Surrogate-model predictions for known or invented materials (not simulated directly):

| formula | method | remark | material density [g/cc] |
|---|---|---|---|
| a-Zr35Mg31Si34 | ML-r²SCAN | a learned potential made the glass | 4.03 |
| glassy Ta–O–N (29.3 at.% Ta, 65.8 at.% O and 5 at.% N) | ML-r2SCAN+rVV10 | a learned potential made the glass | 7.75 |
| non-crystalline (Bi2O3)0.316(ZrO2)0.526(TiO2)0.158 | ML-r2SCAN+rVV10 | a learned potential made the glass | 6.95 |
| amorphous Si86Al9P5 oxide | ML-r2SCAN+rVV10 | a learned potential made the glass | 2.25 |
| amorphous Ta53Ga18Al15Zr14 oxide | ML-r2SCAN+rVV10 | a learned potential made the glass | 6.51 |
| non-crystalline (Al2O3)0.298(SiO2)0.582(B2O3)0.121 | ML-r2SCAN+rVV10 | a learned potential made the glass | 2.43 |
| non-crystalline (SiO2)0.543(La2O3)0.156(ZrO2)0.197(CaO)0.104 | ML-r2SCAN+rVV10 | a learned potential made the glass | 4.21 |
| non-crystalline La29Ge71 | ML-r²SCAN | a learned potential made the glass | 6.17 |
| amorphous Si78Zr12Co7Li3 oxide | ML-r2SCAN+rVV10 | a learned potential made the glass | 2.66 |
| amorphous P31Si46Ta23 | ML-r²SCAN | a learned potential made the glass | 6.64 |
| non-crystalline Ge17As83 | ML-r2SCAN+rVV10 | a learned potential made the glass | 4.82 |
| non-crystalline Si0.71B0.29O1.396N0.306 | ML-r2SCAN+rVV10 | a learned potential made the glass | 2.22 |
| non-crystalline (SiO2)0.701(Al2O3)0.208(P2O5)0.091 | ML-r2SCAN+rVV10 | a learned potential made the glass | 2.37 |
| non-crystalline Ge45As26Se29 | ML-r2SCAN+rVV10 | a learned potential made the glass | 4.88 |
| amorphous Al69Li26Si5 oxide | ML-r2SCAN+rVV10 | a learned potential made the glass | 2.78 |
| non-crystalline (SiO2)0.435(CaO)0.388(B2O3)0.176 | ML-r2SCAN+rVV10 | a learned potential made the glass | 2.57 |
| a-Hf72Y17Ti11 | ML-r²SCAN | a learned potential made the glass | 11.04 |
| non-crystalline (SnO2)0.527(WO3)0.237(SiO2)0.161(B2O3)0.075 | ML-r2SCAN+rVV10 | a learned potential made the glass | 5.29 |
| non-crystalline (ZnO)0.895(B2O3)0.105 | ML-r2SCAN+rVV10 | a learned potential made the glass | 4.92 |
| non-crystalline (Ta2O5)0.63(Nb2O5)0.19(La2O3)0.18 | ML-r2SCAN+rVV10 | a learned potential made the glass | 6.81 |
| non-crystalline Nb31Te4Se52S13 | ML-r2SCAN+rVV10 | a learned potential made the glass | 4.88 |
| non-crystalline In47B15S38 | ML-r2SCAN+rVV10 | a learned potential made the glass | 4.86 |
| non-crystalline Lu68Si27Se5 | ML-r2SCAN+rVV10 | a learned potential made the glass | 10.02 |
| non-crystalline Mg57As31S12 | ML-r2SCAN+rVV10 | a learned potential made the glass | 3.06 |
| non-crystalline (P2O5)0.464(HfO2)0.4(Nb2O5)0.136 | ML-r2SCAN+rVV10 | a learned potential made the glass | 4.16 |
| non-crystalline (ZrO2)0.555(TiO2)0.335(Nb2O5)0.047(SiO2)0.063 | ML-r2SCAN+rVV10 | a learned potential made the glass | 4.78 |
| a-Zn57Mo25Ti9B9 | ML-r²SCAN | a learned potential made the glass | 7.67 |
| amorphous Mg54Ta26Si10Au10 | ML-r²SCAN | a learned potential made the glass | 6.95 |
| non-crystalline Si0.64Li0.22B0.14O0.64N0.64 | ML-r2SCAN+rVV10 | a learned potential made the glass | 2.54 |
| non-crystalline Co47Si9B44 | ML-r²SCAN | a learned potential made the glass | 6.93 |
| amorphous Si23Ag8S69 | ML-r2SCAN+rVV10 | a learned potential made the glass | 2.51 |
| non-crystalline (TiO2)0.5(ZrO2)0.33(HfO2)0.17 | ML-r2SCAN+rVV10 | a learned potential made the glass | 5.49 |